Rough figures, taken from calculations and perturbed at random

Formula, Case, Functional, Remark, Result
c-In2O3, one Zr atom in place of a host In atom immediately neighbouring a single C atom replacing O, approximate HSE06, C_O–Zr_In(+2) has rearranged away from the named sites, transition level above valence band (+2/0) 2.61 eV
rock-salt MgO, single O vacancy and B at a site normally held by Mg side by side, approximate HSE06, B_Mg–v_O can rearrange into a lower defect, transition level above valence band (+2/+1) 4.11 eV